{"compound": "La₃Al₂Co₃Ge₄ (lanthanum aluminum cobalt germanide)", "space_group": "P-31m", "method": "ML-DFT-r2SCAN", "ρ·λ [×10⁻¹⁶ Ω m²]": 32.6}
{"compound": "LaIrIn₃ intermetallic", "space_group": "I4mm", "method": "ML-DFT-r2SCAN", "ρ·λ [×10⁻¹⁶ Ω m²]": 15.5}
{"compound": "Sr₈La₅MgAl₂Au₂", "space_group": "P-42m", "method": "ML-DFT-r2SCAN", "ρ·λ [×10⁻¹⁶ Ω m²]": 43.5}
{"compound": "Ti3FeAl2C2", "space_group": "P3m1", "method": "ML-DFT-r2SCAN", "ρ·λ [×10⁻¹⁶ Ω m²]": 21.4}
{"compound": "HfYbNi₂Cu₂Al₂", "space_group": "Cmm2", "method": "ML-DFT-r2SCAN", "ρ·λ [×10⁻¹⁶ Ω m²]": 15.0}
{"compound": "Hf₂RuZn intermetallic", "space_group": "P4/mmm", "method": "ML-DFT-r2SCAN", "ρ·λ [×10⁻¹⁶ Ω m²]": 25.4}
{"compound": "Sr₃Y₉GeRh₆", "space_group": "P4/mmm", "method": "ML-DFT-r2SCAN", "ρ·λ [×10⁻¹⁶ Ω m²]": 27.8}
{"compound": "SrY₃Al₈ intermetallic", "space_group": "P4/mnc", "method": "ML-DFT-r2SCAN", "ρ·λ [×10⁻¹⁶ Ω m²]": 21.4}
{"compound": "Hf6Zr2C", "space_group": "P-3m1", "method": "ML-DFT-r2SCAN", "ρ·λ [×10⁻¹⁶ Ω m²]": 19.4}
{"compound": "TiAg2", "space_group": "P4/nmm", "method": "ML-DFT-r2SCAN", "ρ·λ [×10⁻¹⁶ Ω m²]": 13.9}
{"compound": "TiNbMo", "space_group": "I4mm", "method": "ML-DFT-r2SCAN", "ρ·λ [×10⁻¹⁶ Ω m²]": 7.1}
{"compound": "Sc₄MgAg₅ intermetallic", "space_group": "P4/mmm", "method": "ML-DFT-r2SCAN", "ρ·λ [×10⁻¹⁶ Ω m²]": 11.8}